Estimates for ideal, clean interfaces

[ML-r2SCAN+rVV10] hexagonal NbSi2(0001) on a rhombohedral NaBiO3(0001) substrate (remark: this method failed a lab check: work of separation): ideal work of separation = 4.47 J/m2
[ML-r2SCAN+rVV10] η′-Cu6Sn5(100) on a cubic CsCl(110) substrate (remark: this method failed a lab check: work of separation): ideal work of separation = 0.45 J/m2
[ML-r2SCAN+rVV10] tetragonal TaAs(001) on a tetragonal Ag2BaGeS4(001) substrate (remark: this method failed a lab check: work of separation): ideal work of separation = 2.44 J/m2
[ML-r2SCAN+rVV10] trigonal Ti2O(0001) on a hexagonal SrAs(10-10) substrate (remark: this method failed a lab check: work of separation): ideal work of separation = 2.35 J/m2
[ML-r2SCAN+rVV10] R-3c Ni3C(01-12) on R-3c Fe2O3(0001) (remark: this method failed a lab check: work of separation): ideal work of separation = 2.85 J/m2
[ML-r2SCAN+rVV10] Zr(0001) on Si-terminated CoSi(111) (FeSi type) (remark: this method has passed no lab check, and failed one on pairs that react): ideal work of separation = 4.66 J/m2
[ML-r2SCAN+rVV10] hexagonal SrPd5(0001) on a hexagonal GaN(10-10) substrate (remark: this method failed a lab check: work of separation): ideal work of separation = 2.55 J/m2
[ML-r2SCAN+rVV10] tetragonal NbTe4(100) on a perovskite Ti3AlC(100) substrate: ideal work of separation = 1.97 J/m2
[ML-r2SCAN+rVV10] A-type Nd2O3(0001) on a tetragonal ZnSiAs2(110) substrate: ideal work of separation = 0.99 J/m2
[ML-r2SCAN+rVV10] orthorhombic MgGeN2(100) on a tetragonal GeO2(110) substrate: ideal work of separation = 1.29 J/m2
[ML-r2SCAN+rVV10] Fddd RuAl2(101) on Pnma Sr2Si(001): ideal work of separation = 1.74 J/m2
[ML-r2SCAN+rVV10] Ce(001) on SrSnO3(001) (orthorhombic perovskite type) (remark: this method failed a lab check: a work of adhesion's change between two substrates): ideal work of separation = 3.69 J/m2
[ML-r2SCAN+rVV10] I-42m Cu2ZnGeS4(110) on F-43m BN(110): ideal work of separation = 0.64 J/m2
[ML-r2SCAN+rVV10] cubic LiZn(100) on a tetragonal Ba3TiS5(001) substrate (remark: this method failed a lab check: work of separation): ideal work of separation = 0.89 J/m2
[ML-r2SCAN+rVV10] orthorhombic Sr2SnS4(100) on a wolframite InNbO4(010) substrate: ideal work of separation = 0.59 J/m2
[ML-r2SCAN+rVV10] cubic HoTl(100) on a cubic Mg3NF3(100) substrate (remark: this method failed a lab check: work of separation): ideal work of separation = 1.25 J/m2